Surrogate-model predictions

Crystal & Symmetry & System & Functional & Result \\
\hline
zinc-blende SiGe & - & V$_{\mathrm{Ge}}$–H$_{\mathrm{Si}}$, modeled as an ordered alloy & ML-predicted hybrid DFT (HSE06) & complex binding energy (positive means attraction) for H$_{\mathrm{Si}}$ (q = -2) + V$_{\mathrm{Ge}}$ (q = -1) ⇌ (H$_{\mathrm{Si}}$–V$_{\mathrm{Ge}}$) (q = -3) 0.71 eV \\
zinc-blende cadmium(II) telluride & F-43m & diffusion of the O$_{\mathrm{Te}}$-V$_{\mathrm{Te}}$ complex, +2 charge state & estimated DFT (r2SCAN) & migration barrier 1.25 eV \\
Sc2O3 & Ia-3 & S migration by the interstitial mechanism, bixbyite, charge -2 & ML-estimated DFT (r2SCAN) & migration barrier 1.85 eV \\
MgO & Fm-3m & Ga on Mg's site next to Sc on Mg's site & ML-estimated hybrid DFT (HSE06) & complex binding energy (positive means attraction) for Ga$_{\mathrm{Mg}}$ (q = -1) + Sc$_{\mathrm{Mg}}$ (q = +1) ⇌ (Ga$_{\mathrm{Mg}}$–Sc$_{\mathrm{Mg}}$) (q = 0) 0.68 eV \\
bulk 2H-tungsten(IV) selenide & P6$_{3}$/mmc & Pt$_{\mathrm{i}}$ migration, neutral & ML-DFT (r2SCAN) & migration barrier 1.27 eV \\
2H-moly disulfide & P6$_{3}$/mmc & Li$_{\mathrm{i}}$–N$_{\mathrm{S}}$ & surrogate hybrid DFT (HSE06) & complex binding energy (positive means attraction) for N$_{\mathrm{S}}$ (q = -1) + Li$_{\mathrm{i}}$ (q = +1) ⇌ (N$_{\mathrm{S}}$–Li$_{\mathrm{i}}$) (q = 0) 0.88 eV \\
HfZrO4 & Pc & La on Hf's site next to a vacancy of Zr, an ordered alloy & ML-predicted hybrid DFT (HSE06) & complex binding energy (positive means attraction) for Fermi energy at the conduction band edge -0.12 eV \\
rhombohedral lanthanum aluminium oxide & R-3c & Zn$_{\mathrm{La}}$–Cd$_{\mathrm{Al}}$ & ML-predicted hybrid DFT (HSE06) & complex binding energy (positive means attraction) for Fermi energy at the conduction band edge -0.12 eV \\